Formula & Symmetry & Case & Functional & Remark & Result \\
\hline
Cs$_7$TaP$_4$ & P4/m, #83 & - & ML-r2SCAN+rVV10 & - & compression modulus 17 GPa \\
SrBiO(PO$_4$) & P-1, #2 & (100) surface, from the bulk band edges & ML-HSE & - & IP 6.3 eV \\
Nb$_4$N$_5$ on a Si(110) substrate, with interfacial Y & - & - & ML-r2SCAN with HSE06 band edges & this method failed a lab check & n-type barrier height 0.4 eV \\
ZrNb2As & Cmcm & - & ML-r²SCAN & - & intraband plasma frequency 3.6 eV \\